These calculated values have been blurred a little, so none is exact.

The approximate DFT-HSE06 functional places the energy to transfer the dopant from the GaN interior to the interface for indium substituted for aluminum or gallium at the interface between Al0.25Ga0.75N and the GaN(0001) substrate (impurity sheet density 2.85×10¹⁴ cm⁻²) at about -0.1 eV.
Within the approximate DFT-r2SCAN approximation, the energy to transfer the dopant from the In0.5Al0.5As interior to the interface for Sb in place of As or P at the interface of In0.5Al0.5As on InP(001) (0.72×10¹⁴ per cm²) takes the value about -0.07 eV.
The approximate DFT-HSE06 number for the energy to transfer the dopant from the In0.5Ga0.5As interior to the interface of Cd_Al, Cd_Ga or Cd_In at the In0.5Al0.5As/In0.5Ga0.5As(001) interface (impurity sheet density 1.44×10¹⁴ cm⁻²) is 0.00 eV.
At the approximate DFT-r2SCAN level, the energy to transfer the dopant from the GaN interior to the interface for antimony occupying the nitrogen site at the boundary between the In0.25Ga0.75N layer and the underlying GaN(0001) (impurity sheet density 0.71×10¹⁴ cm⁻²) is about -0.81 eV.
Next is the Li interstitial at the interface between the Si layer and the underlying Si0.75Ge0.25(001) (impurity sheet density 0.83×10¹⁴ cm⁻²) (remark: the alloy is an ordered stand-in), where approximate DFT-r2SCAN puts the segregation energy relative to bulk silicon at about 0.02 eV.
Using approximate DFT-HSE06, we find that the energy to transfer the dopant from the Si0.5Ge0.5 interior to the interface for substitutional As on Ge or Si sites at the Si0.5Ge0.5/Ge(001) interface (impurity sheet density 1.55×10¹⁴ cm⁻²) (remark: the alloy is an ordered stand-in) is about 0.05 eV.
The approximate DFT-r2SCAN value of the energy to transfer the dopant from the GaAs interior to the interface for tellurium occupying the arsenic site at the boundary between the AlAs layer and the underlying GaAs(001) (impurity sheet density 0.78×10¹⁴ cm⁻²) is 0.05 eV.
With the approximate DFT-HSE06 functional, the segregation energy relative to bulk silicon for interstitial H at the Si0.5Ge0.5/Si(001) interface (impurity sheet density 1.69×10¹⁴ cm⁻²) (remark: the alloy is an ordered stand-in) works out to about 0.00 eV.
For the Ge/Si(001) heterostructure with an interfacial Ge or Si atom replaced by Ga (impurity sheet density 0.84×10¹⁴ cm⁻²), the segregation energy relative to bulk germanium expected from approximate DFT-r2SCAN is about 0.11 eV.
For reference, the approximate DFT-r2SCAN energy to transfer the dopant from the Si0.75Ge0.25 interior to the interface for S in place of Ge or Si at the interface of Si0.75Ge0.25 on Si(001) (0.84×10¹⁴ per cm²) (remark: the alloy is an ordered stand-in) is 0.02 eV.
For Tl in place of Ge or Si at the interface of Ge on Si(110) (0.8×10¹⁴ per cm²), the segregation energy relative to bulk germanium at the approximate DFT-r2SCAN level of theory is 0.04 eV.
Within the approximate DFT-r2SCAN approximation, the segregation energy relative to bulk germanium for the Na interstitial at the interface between the Ge layer and the underlying Si0.25Ge0.75(001) (impurity sheet density 0.79×10¹⁴ cm⁻²) (remark: the alloy is an ordered stand-in) takes the value about 0.0 eV.
When arsenic substituted for germanium or silicon at the interface of Si0.5Ge0.5 grown on Si(001) (impurity sheet density 1.69×10¹⁴ cm⁻²) (remark: the alloy is an ordered stand-in) is treated with approximate DFT-HSE06, the segregation energy relative to bulk silicon is about 0.02 eV.
Approximate DFT-r2SCAN | germanium substituted for gallium or indium at the interface between In0.5Ga0.5P and the GaAs(001) substrate (impurity sheet density 1.56×10¹⁴ cm⁻²) | energy to transfer the dopant from the In0.5Ga0.5P interior to the interface | -0.08 eV
